{"formula": "monoclinic Al5AgGe3Se3S11", "sg": "C2, No. 5", "xc": "ML-r²SCAN + spin-orbit coupling", "valence spin splitting coefficient α [eV Å]": 0.0847}
{"formula": "Tl2SnSe3", "sg": "Pbcn", "xc": "ML-r²SCAN + spin-orbit coupling", "valence spin splitting coefficient α [eV Å]": 0.0000}
{"formula": "orthorhombic SrCaSi", "sg": "Pnma, No. 62", "xc": "ML-r²SCAN + spin-orbit coupling", "valence spin splitting coefficient α [eV Å]": 0.0000}
{"formula": "tetragonal K3GeH7", "sg": "P42/mnm, No. 136", "xc": "ML-r²SCAN + spin-orbit coupling", "valence spin splitting coefficient α [eV Å]": 0.0000}
{"formula": "Na5Li5As4P10", "sg": "C2/m", "xc": "ML-r²SCAN + spin-orbit coupling", "valence spin splitting coefficient α [eV Å]": 0.0000}
{"formula": "rhombohedral Sc3InSe3S3", "sg": "R3m, No. 160", "xc": "ML-r²SCAN + spin-orbit coupling", "valence spin splitting coefficient α [eV Å]": 0.0873}
{"formula": "KBiIF3", "sg": "C2/m", "xc": "ML-r²SCAN + spin-orbit coupling", "valence spin splitting coefficient α [eV Å]": 0.0000}
{"formula": "orthorhombic CaTeO3", "sg": "Cmcm, No. 63", "xc": "ML-r²SCAN + spin-orbit coupling", "valence spin splitting coefficient α [eV Å]": 0.0000}
{"formula": "K2O", "sg": "P2/m", "xc": "ML-r²SCAN + spin-orbit coupling", "valence spin splitting coefficient α [eV Å]": 0.0000}
{"formula": "tetragonal Tl4GeI6", "sg": "P4/mnc, No. 128", "xc": "ML-r²SCAN + spin-orbit coupling", "valence spin splitting coefficient α [eV Å]": 0.0000}
{"formula": "monoclinic C15H14O5S", "sg": "P21, No. 4", "xc": "ML-r²SCAN + spin-orbit coupling", "valence spin splitting coefficient α [eV Å]": 0.0109}
{"formula": "Rb2PbHgCl6", "sg": "R-3", "xc": "ML-r²SCAN + spin-orbit coupling", "valence spin splitting coefficient α [eV Å]": 0.0000}
{"formula": "orthorhombic BaLu2PdO5", "sg": "Pnma, No. 62", "xc": "ML-r²SCAN + spin-orbit coupling", "valence spin splitting coefficient α [eV Å]": 0.0000}
{"formula": "tetragonal Yb3Tl3Cd2Hg4S12", "sg": "I-42m, No. 121", "xc": "ML-r²SCAN + spin-orbit coupling", "valence spin splitting coefficient α [eV Å]": 0.1187}
{"formula": "monoclinic RbHf2Br9", "sg": "P2/c, No. 13", "xc": "ML-r²SCAN + spin-orbit coupling", "valence spin splitting coefficient α [eV Å]": 0.0000}
{"formula": "orthorhombic K2Zn2Sr2Si3O11", "sg": "Imma, No. 74", "xc": "ML-r²SCAN + spin-orbit coupling", "valence spin splitting coefficient α [eV Å]": 0.0000}
{"formula": "trigonal Pd3PtPb4Se16", "sg": "P3, No. 143", "xc": "ML-r²SCAN + spin-orbit coupling", "valence spin splitting coefficient α [eV Å]": 0.2330}
{"formula": "C16H20As10O4S2Zn", "sg": "P-1", "xc": "ML-r²SCAN + spin-orbit coupling", "valence spin splitting coefficient α [eV Å]": 0.0000}
{"formula": "monoclinic Ca2SnGeSe4", "sg": "P2/m, No. 10", "xc": "ML-r²SCAN + spin-orbit coupling", "valence spin splitting coefficient α [eV Å]": 0.0000}
{"formula": "orthorhombic AgTeF5", "sg": "Pnma, No. 62", "xc": "ML-r²SCAN + spin-orbit coupling", "valence spin splitting coefficient α [eV Å]": 0.0000}
{"formula": "trigonal TlSrScI6", "sg": "P-31c, No. 163", "xc": "ML-r²SCAN + spin-orbit coupling", "valence spin splitting coefficient α [eV Å]": 0.0000}
{"formula": "Cs6Rb3CaHCl10", "sg": "P63/m", "xc": "ML-r²SCAN + spin-orbit coupling", "valence spin splitting coefficient α [eV Å]": 0.0000}
{"formula": "triclinic CsZrF5", "sg": "P-1, No. 2", "xc": "ML-r²SCAN + spin-orbit coupling", "valence spin splitting coefficient α [eV Å]": 0.0000}
{"formula": "orthorhombic KAlRh4", "sg": "Pnma, No. 62", "xc": "ML-r²SCAN + spin-orbit coupling", "valence spin splitting coefficient α [eV Å]": 0.0000}
{"formula": "triclinic SnGeSiS6", "sg": "P-1, No. 2", "xc": "ML-r²SCAN + spin-orbit coupling", "valence spin splitting coefficient α [eV Å]": 0.0000}
{"formula": "orthorhombic LiAl2O2N", "sg": "Cmc21, No. 36", "xc": "ML-r²SCAN + spin-orbit coupling", "valence spin splitting coefficient α [eV Å]": 0.0560}
{"formula": "hexagonal LaTiSbS6", "sg": "P6322, No. 182", "xc": "ML-r²SCAN + spin-orbit coupling", "valence spin splitting coefficient α [eV Å]": 0.1147}
{"formula": "tetragonal Na8Li6H27Pt2Rh3", "sg": "P4, No. 75", "xc": "ML-r²SCAN + spin-orbit coupling", "valence spin splitting coefficient α [eV Å]": 0.0970}
{"formula": "orthorhombic CsLi3Y2Se5", "sg": "Cmcm, No. 63", "xc": "ML-r²SCAN + spin-orbit coupling", "valence spin splitting coefficient α [eV Å]": 0.0000}
{"formula": "monoclinic Li2MgP2C6", "sg": "C2/c, No. 15", "xc": "ML-r²SCAN + spin-orbit coupling", "valence spin splitting coefficient α [eV Å]": 0.0000}
{"formula": "monoclinic C14H19N2O2", "sg": "Cc, No. 9", "xc": "ML-r²SCAN + spin-orbit coupling", "valence spin splitting coefficient α [eV Å]": 0.0045}
{"formula": "MgTc2O8", "sg": "R-3", "xc": "ML-r²SCAN + spin-orbit coupling", "valence spin splitting coefficient α [eV Å]": 0.0000}